Surrogate-model predictions

{"formula": "rutile SnO2", "sg": "P42/mnm", "case": "La on Sn's site next to interstitial Cu", "xc": "estimated DFT-HSE06", "E_bind (energy cost of separating the pair) for (La(Sn)–Cu(i))^{+} formed from La(Sn)^{-} + Cu(i)^{2+} [eV]": 1.2}
{"formula": "InGaZnO4", "sg": "P2/m", "case": "Sn(Ga)–Mn(Ga) pair, chemically ordered alloy", "xc": "ML-DFT-HSE06", "remark": "shallow levels aren't counted", "(2+/+) level relative to the valence band maximum [eV]": 0.78}
{"formula": "alpha-quartz GeO2", "sg": "P3121", "case": "C on O's site next to interstitial F", "xc": "ML-estimated DFT-HSE06", "E_bind (energy cost of separating the pair) for Fermi energy at mid-gap [eV]": 2.33}
{"formula": "HfZrO4", "sg": "Pc", "case": "Re on Hf's site next to Y on Zr's site, an ordered alloy", "xc": "ML-DFT-HSE06", "remark": "shallow levels aren't counted", "(5−/6−) level relative to the valence band maximum [eV]": 5.55}